Machine-learning estimates, not calculations

When a nearest-neighbor pair of a H interstitial and K on the Si site in α-quartz SiO2 is calculated with ML-predicted HSE06 (remark: shallow levels aren't counted), the depth of the +1/0 level below the CBM is 6.8 eV. We ran estimated HSE06 on one F atom in place of a host O atom adjacent to substitutional Mg on the Y site in cubic Y2O3 (space group Ia-3) (remark: shallow levels aren't counted) and found that its CBM-referenced depth of ε(+1/0) is 5.04 eV. When a Mo atom occupying a Ga site beside B in place of one Ga atom in wurtzite GaN is calculated with surrogate HSE06 (remark: shallow levels aren't counted), the transition level below conduction band (+1/0) is 0.69 eV. We ran ML-predicted HSE06 on As on Si's site next to Ba on C's site in 4H-SiC (remark: shallow levels aren't counted) and found that its depth of the +1/0 level below the CBM is 1.62 eV.